Every entry in this file is a machine-learned estimate of what the listed functional would return, not a calculated or measured result. Some random noise has been added.

For the Hf monovacancy and a single Cr atom replacing Hf on neighbouring sites in HfO2 (P21/c), the pairing energy (isolated neutral defects minus neutral pair, positive if bound) at the ML-HSE06 level of theory is 2.3 eV.
We consider one Ti atom in an interstitial position at an interface site in the Cr (bcc)/Si(001) stack (remark: an idealized interface), for which the ML-r2SCAN segregation energy (negative when the best interface site is more stable than a site inside the semiconductor) is -2.8 eV.
Property: energy of segregation (dopant at the optimal interface site minus dopant in the semiconductor); system: interstitial Li at the interface that SiGe3(001) forms with amorphous ZrO1.71N0.19 (remark: an idealized interface; a learned potential made the glass); ML-r2SCAN value: about -2.05 eV.
Note on an interstitial Fe atom and Al substituting for Zr in adjacent positions in the ZrO2 lattice: defect binding energy (pair and separate parts all uncharged, positive means bound) with ML-HSE06 is 5.57 eV.
Question: For the B_Ge substitutional defect with vanadium occupying one Si site as its nearest neighbour in SiGe, what is the pair binding energy (energy of the isolated neutral defects minus that of the neutral pair) in ML-HSE06? Answer: 1.6 eV.
We consider the Mg-on-Ge substitution at the junction of Cu (fcc) and Ge(110) (remark: an idealized interface), for which the ML-r2SCAN bulk-to-interface transfer energy (dopant energy at the best interface site minus that in the semiconductor) is -1.32 eV.
If ML-HSE06 is used for the 1NN complex of the Ti-on-Ga substitution with interstitial Cr in Ga2O3 (C2/m), the resulting binding energy (separated minus paired, all defects neutral) is about 0.59 eV.
The ML-HSE06 data give the binding energy (neutral pair relative to its separate neutral parts, positive if bound) for one Si atom in place of a host Ca atom adjacent to Ga substituting for Ca in CaF2 (Fm-3m) as -0.8 eV.
For reference, the ML-HSE06 pair binding strength (energy by which the neutral pair lies below its separate neutral constituents) for Ta on a host lattice site immediately neighbouring an extra Na atom between lattice sites in germanium is 0.8 eV.
For the relaxed separation energy per unit area of Mo(110) on Nb2O5(111) (B-type pentoxide structure) with 4.0 atoms of N per square nanometre trapped beneath the film (remark: this method failed a lab check: a work of adhesion's change between two substrates), ML-r2SCAN+rVV10 yields 1.9 J/m².
